Machine-learning estimates, not calculations

{"compound": "In2O3", "space_group": "Ia-3", "system": "W migration by the interstitial mechanism, bixbyite, charge +6", "method": "estimated r2SCAN", "migration barrier [eV]": 1.78}
{"compound": "monoclinic HfO2", "space_group": "P2_1/c", "system": "defect pair of Mo incorporated on the Hf sublattice and Si incorporated on the Hf sublattice", "method": "ML-HSE06", "remark": "shallow levels aren't counted", "(0/1-) charge transition level below the CBM [eV]": 1.18}
{"compound": "baddeleyite (ZrO2)", "system": "defect pair of In incorporated on the Zr sublattice and a N interstitial defect", "method": "ML-HSE06", "binding energy of the complex ((In_Zr–N_i)^3- formed from In_Zr^1- + N_i^2-, positive means attraction) [eV]": -0.27}
{"compound": "zinc-blende GaAs", "space_group": "F-43m", "system": "defect pair of Cl incorporated on the As sublattice and O incorporated on the As sublattice", "method": "ML-estimated HSE06", "binding energy of the complex ((Cl_As–O_As)^1- formed from Cl_As^0 + O_As^1-, positive means attraction) [eV]": 0.67}